Machine-learning estimates, not calculations

{"compound": "Fm-3m Al(111) on P42/mnm MgF2(100)", "method": "ML-r2SCAN+rVV10", "remark": "this method failed a lab check: work of separation", "interface separation energy [J/m²]": 0.23}
{"compound": "P63/mmc Zr(10-10) on R-3m Bi(01-12)", "method": "ML-r2SCAN+rVV10", "interface separation energy [J/m²]": 2.5}
{"compound": "tetragonal FePt(100) on top of monoclinic TiO(201̄)", "method": "ML-r2SCAN+rVV10", "interface separation energy [J/m²]": 3.35}
{"compound": "C2/c Pd5B2(100) on P21212 Pd7Se4(100)", "method": "ML-r2SCAN+rVV10", "interface separation energy [J/m²]": 2.78}
{"compound": "P42/mnm GeO2(100) on Fm-3m CsF(100)", "method": "ML-r2SCAN+rVV10", "interface separation energy [J/m²]": 0.34}
{"compound": "cubic ZrIr₃(100) on top of tetragonal KrF₂(101)", "method": "ML-r2SCAN+rVV10", "remark": "this method failed a lab check: work of separation", "interface separation energy [J/m²]": 4.74}
{"compound": "tetragonal zirconia-structured HfO₂(101)–Al(001) interface", "method": "ML-r2SCAN+rVV10", "remark": "this method failed a lab check: a work of adhesion's change between two substrates", "work of interfacial separation per unit area [J/m²]": 0.84}
{"compound": "triclinic Ca₂V₂O₇(101) on top of rhombohedral Al₂O₃(011̄2)", "method": "ML-r2SCAN+rVV10", "interface separation energy [J/m²]": 1.3}
{"compound": "OsO₂(110)–La(111) interface", "method": "ML-r2SCAN+rVV10", "remark": "this method has passed no lab check, and failed one on pairs that react", "work of interfacial separation per unit area [J/m²]": 4.44}
{"compound": "cubic Mo₃Si(100) on top of hexagonal Pt₂Si₃(0001)", "method": "ML-r2SCAN+rVV10", "interface separation energy [J/m²]": 3.95}
{"compound": "hexagonal HfB₂(112̄0) on top of cubic Ca(100)", "method": "ML-r2SCAN+rVV10", "interface separation energy [J/m²]": 2.35}
{"compound": "Ca-ended CaZrO₃(010)–Ce(001) interface", "method": "ML-r2SCAN+rVV10", "remark": "this method failed a lab check: a work of adhesion's change between two substrates", "work of interfacial separation per unit area [J/m²]": 1.36}
{"compound": "cubic SrTl(110) on top of orthorhombic SrCO₃(001)", "method": "ML-r2SCAN+rVV10", "remark": "this method failed a lab check: work of separation", "interface separation energy [J/m²]": 0.9}
{"compound": "Cu3Au(111) on SrO(110) (rock salt structure)", "method": "ML-r2SCAN+rVV10", "remark": "this method failed a lab check: a work of adhesion's change between two substrates", "work of interfacial separation per unit area [J/m²]": 1.25}
{"compound": "cubic SrTiO₃(110) on top of cubic LiCl(100)", "method": "ML-r2SCAN+rVV10", "interface separation energy [J/m²]": 0.64}
{"compound": "cubic Nb₃Ge(100) on top of monoclinic Ba₂ZnO₃(001)", "method": "ML-r2SCAN+rVV10", "remark": "this method failed a lab check: work of separation", "interface separation energy [J/m²]": 1.67}
{"compound": "Ta-ended tungsten carbide-structured TaN(101̄2)–CuZn(110) interface", "method": "ML-r2SCAN+rVV10", "remark": "this method has passed no lab check, and failed one on pairs that react", "work of interfacial separation per unit area [J/m²]": 3.35}
{"compound": "monoclinic ZrTe₃(001) on top of pyrite-type CuS₂(100)", "method": "ML-r2SCAN+rVV10", "interface separation energy [J/m²]": 0.32}
{"compound": "Fd-3m Fe3O4(110) on Pa-3 PtAs2(110)", "method": "ML-r2SCAN+rVV10", "remark": "this method failed a lab check: work of separation", "interface separation energy [J/m²]": 1.45}
{"compound": "P63/mmc MnSb(10-11) on I41md NbAs(101)", "method": "ML-r2SCAN+rVV10", "interface separation energy [J/m²]": 2.27}
{"compound": "B2 PrMg(110) on top of cubic Ca₃SnO(110)", "method": "ML-r2SCAN+rVV10", "remark": "this method failed a lab check: work of separation", "interface separation energy [J/m²]": 0.96}
{"compound": "fcc Ag(111) on top of tetragonal Ti₅Te₄(110)", "method": "ML-r2SCAN+rVV10", "interface separation energy [J/m²]": 1.02}
{"compound": "Pm-3m MgAg(100) on P63/mmc TiSe(10-10)", "method": "ML-r2SCAN+rVV10", "interface separation energy [J/m²]": 1.04}
{"compound": "fcc Rh(100) on top of cubic CdTe(110)", "method": "ML-r2SCAN+rVV10", "remark": "this method failed a lab check: work of separation", "interface separation energy [J/m²]": 2.09}
{"compound": "orthorhombic Mo₂C(010) on top of orthorhombic Sr₂Ge(100)", "method": "ML-r2SCAN+rVV10", "remark": "this method failed a lab check: work of separation", "interface separation energy [J/m²]": 1.87}
{"compound": "cubic Co₂MnSi(111) on top of tetragonal Hf₂Si(001)", "method": "ML-r2SCAN+rVV10", "interface separation energy [J/m²]": 4.59}
{"compound": "δ-Ni₂Si(001) on top of rhombohedral InBO₃(101̄1)", "method": "ML-r2SCAN+rVV10", "remark": "this method failed a lab check: work of separation", "interface separation energy [J/m²]": 1.37}
{"compound": "hexagonal NdGa₂(101̄2) on top of hexagonal Zr(0001)", "method": "ML-r2SCAN+rVV10", "interface separation energy [J/m²]": 2.81}
{"compound": "tetragonal BaHfN₂(001) on top of cubic CsF(110)", "method": "ML-r2SCAN+rVV10", "interface separation energy [J/m²]": 0.6}
{"compound": "orthorhombic Nb₂B₃(010) on top of tetragonal Pr₂O₂Te(101)", "method": "ML-r2SCAN+rVV10", "remark": "this method failed a lab check: work of separation", "interface separation energy [J/m²]": 1.55}
{"compound": "Fe(110) on AlPO4(10−12) (berlinite structure)", "method": "ML-r2SCAN+rVV10", "remark": "this method failed a lab check: a work of adhesion's change between two substrates", "work of interfacial separation per unit area [J/m²]": 1.43}
{"compound": "413 MAX phase AlTi₄N₃(0001) on top of hexagonal FeSn(101̄0)", "method": "ML-r2SCAN+rVV10", "interface separation energy [J/m²]": 3.51}